Estimated by a model fitted to DFT

According to ML-estimated r²SCAN+rVV10, a Ru (10-10) (P6₃/mmc)/Nb₅Se₄ (100) (I4/m) stack has a work of separation of 2.65 J/m².

At the ML-estimated r²SCAN+rVV10 level, I41/a SrAu2O4(112) on P63mc CdSe(10-10) shows a work of separation of 1.08 J/m².

According to ML-estimated r²SCAN+rVV10, Pt (111)/Nb-ended NbB₂ (0001) (remark: this method has passed no lab check, and failed one on pairs that react) has a work of separation of 6.14 J/m².

According to ML-estimated r²SCAN+rVV10, a Ca₂Al₂O₅ (010) (Ima2)/IrF₃ (01-12) (R-3c) stack has a work of separation of 2.56 J/m².

According to ML-estimated r²SCAN+rVV10, a BN (111)B (F-43m)/GaSb (111)A (F-43m) stack has a work of separation of 1.57 J/m².

According to ML-estimated r²SCAN+rVV10, a Nb₃S₄ (11-20) (P6₃/m)/CrO₂ (110) (P4₂/mnm) stack has a work of separation of 0.9 J/m².

At the ML-estimated r²SCAN+rVV10 level, a PtSn (10-11) (P6₃/mmc)/La₂GeI₂ (0001) (R-3m) stack (remark: this method failed a lab check: work of separation) shows a work of separation of 0.51 J/m².

At the ML-estimated r²SCAN+rVV10 level, a Pd₂B (010) (Pnnm)/TiN (100) (Fm-3m) stack shows a work of separation of 1.83 J/m².

According to ML-estimated r²SCAN+rVV10, I4/mmm HfH2(112) on Fm-3m Rh(110) has a work of separation of 4.15 J/m².

According to ML-estimated r²SCAN+rVV10, P-6m2 ZrTe(10-11) on P213 CoSi(110) has a work of separation of 2.55 J/m².

According to ML-estimated r²SCAN+rVV10, an Au (100) (Fm-3m)/RbDyO₂ (0001) (R-3m) stack (remark: this method failed a lab check: work of separation) has a work of separation of 0.52 J/m².

At the ML-estimated r²SCAN+rVV10 level, a SrSb₂O₆ (10-12) (P-31m)/Cu₂HgGeS₄ (001) (I-42m) stack shows a work of separation of 0.82 J/m².

At the ML-estimated r²SCAN+rVV10 level, a La (111) (Fm-3m)/NbAs₂ (001) (C2/m) stack shows a work of separation of 3.79 J/m².

According to ML-estimated r²SCAN+rVV10, Ce (111)/Li₃PO₄ (110) (remark: this method failed a lab check: a work of adhesion's change between two substrates) has a work of separation of 0.91 J/m².

At the ML-estimated r²SCAN+rVV10 level, a Nb₃Pt (110) (Pm-3n)/Sn (101) (I4₁/amd) stack shows a work of separation of 3.44 J/m².

According to ML-estimated r²SCAN+rVV10, a SmRh (100) (Pm-3m)/Pt (110) (Fm-3m) stack has a work of separation of 4.71 J/m².

According to ML-estimated r²SCAN+rVV10, Ag (001)/zinc blende-type SiC (110) (remark: this method failed its lab check) has a work of separation of 1.92 J/m².

According to ML-estimated r²SCAN+rVV10, a Nb₅Te₄ (100) (I4/m)/Ni₂Si (100) (Pnma) stack has a work of separation of 1.25 J/m².

According to ML-estimated r²SCAN+rVV10, V(110) on CaWO4(112) (scheelite structure) (remark: this method failed a lab check: a work of adhesion's change between two substrates) has a work of separation of 1.75 J/m².

At the ML-estimated r²SCAN+rVV10 level, a Ta₄AlC₃ (0001) (P6₃/mmc)/K (111) (Im-3m) stack shows a work of separation of 1.01 J/m².

At the ML-estimated r²SCAN+rVV10 level, a Rh (111) (Fm-3m)/WC (10-11) (P-6m2) stack shows a work of separation of 5.06 J/m².

At the ML-estimated r²SCAN+rVV10 level, Im-3m Fe(110) on R-3m RbTmS2(10-14) (remark: this method failed a lab check: work of separation) shows a work of separation of 1.64 J/m².

According to ML-estimated r²SCAN+rVV10, P63/mmc WSe2(0001) on R-3 NiTiO3(0001) has a work of separation of 0.61 J/m².

At the ML-estimated r²SCAN+rVV10 level, a TaBO₄ (110) (I4₁/amd)/OsAs₂ (010) (Pnnm) stack shows a work of separation of 0.51 J/m².

According to ML-estimated r²SCAN+rVV10, P-6m2 MoP(10-11) on Pnma SnS(100) (remark: this method failed a lab check: work of separation) has a work of separation of 1.46 J/m².

At the ML-estimated r²SCAN+rVV10 level, P63mc Ru7B3(10-10) on Pm-3m HfRu(110) shows a work of separation of 4.85 J/m².

According to ML-estimated r²SCAN+rVV10, a Co₂Si (100) (Pnma)/Ti₃Al (10-10) (P6₃/mmc) stack has a work of separation of 5.32 J/m².

According to ML-estimated r²SCAN+rVV10, a Cu₃TaTe₄ (100) (P-43m)/MgMoN₂ (10-12) (P6₃/mmc) stack has a work of separation of 0.82 J/m².

According to ML-estimated r²SCAN+rVV10, a Nb (110) (Im-3m)/NbTe₂ (20-1) (C2/m) stack has a work of separation of 2.03 J/m².

According to ML-estimated r²SCAN+rVV10, I4/mcm Co2B(211) on R-3m Ti5Al2C3(0001) has a work of separation of 5.27 J/m².

According to ML-estimated r²SCAN+rVV10, a Ti₃B₄ (001) (Immm)/Mo₃Te₄ (11-20) (R-3) stack has a work of separation of 2.04 J/m².

At the ML-estimated r²SCAN+rVV10 level, a Hf (10-10) (P6₃/mmc)/Pd₃Sn (100) (Pm-3m) stack shows a work of separation of 4.55 J/m².